Task: estimate the ML-HSE06 + spin-orbit coupling result for the Zn<sub>x</sub>Cd<sub>1−x</sub>S (x = 0.1875)/GaAs<sub>1−x</sub>Sb<sub>x</sub> (x = 0.1875) heterojunction on Si<sub>0.5</sub>Ge<sub>0.5</sub>(001) (remark: this method failed a lab check).
Answer: hole barrier from the first layer into the second -1.70 eV